According to ML-r²SCAN with HSE06 band edges, a film of ScB2 on β-Ga2O3 (001) (remark: this method failed a lab check) has an electron injection barrier of 0.02 eV.
At the ML-r²SCAN with HSE06 band edges level, a film of VGe2 on InP (100) (remark: this method failed a lab check) shows an electron injection barrier of 0.34 eV.
According to ML-r²SCAN with HSE06 band edges, a film of FeNi on Ge (110) (remark: this method failed a lab check) has an electron injection barrier of 0.52 eV.
According to ML-r²SCAN with HSE06 band edges, a film of NbAl3 on Si (111), with segregated Er (remark: this method failed a lab check; 4f levels left out) has an electron injection barrier of 0.35 eV.
At the ML-r²SCAN with HSE06 band edges level, a film of MoN on AlGaN2 (10-10) (remark: this method failed a lab check) shows an electron injection barrier of 1.88 eV.
According to ML-r²SCAN with HSE06 band edges, a film of Os on AlGaN2 (10-10) (remark: this method failed a lab check) has an electron injection barrier of 2.19 eV.
According to ML-r²SCAN with HSE06 band edges, a film of Ru2Si on 4H-SiC (000-1) (remark: this method failed a lab check) has an electron injection barrier of 1.28 eV.
According to ML-r²SCAN with HSE06 band edges, a film of MoIr3 on AlGaSb2 (110) (remark: this method failed a lab check) has an electron injection barrier of 0.38 eV.
According to ML-r²SCAN with HSE06 band edges, a film of NbB on InP (100) (remark: this method failed a lab check) has an electron injection barrier of 0.41 eV.
At the ML-r²SCAN with HSE06 band edges level, a film of LaPd5 on N-terminated diamond (100) (remark: this method failed a lab check) shows an electron injection barrier of 3.44 eV.
At the ML-r²SCAN with HSE06 band edges level, Ta2Co on SiGe(110) (remark: this method failed a lab check) shows an electron injection barrier of 0.65 eV.
At the ML-r²SCAN with HSE06 band edges level, a film of ScH2 on AlAs (001) (remark: this method failed a lab check) shows an electron injection barrier of 0.60 eV.
At the ML-r²SCAN with HSE06 band edges level, a film of NbNi3 on Ge (111) (remark: this method failed a lab check) shows an electron injection barrier of 0.57 eV.
At the ML-r²SCAN with HSE06 band edges level, Mo3Os on Ge(001) (remark: this method failed a lab check) shows an electron injection barrier of 0.60 eV.
At the ML-r²SCAN with HSE06 band edges level, YCu2 on Si(001), with segregated P (remark: this method failed a lab check) shows an electron injection barrier of 0.20 eV.
At the ML-r²SCAN with HSE06 band edges level, a film of TiAl2 on diamond (100) (remark: this method failed a lab check) shows an electron injection barrier of 3.82 eV.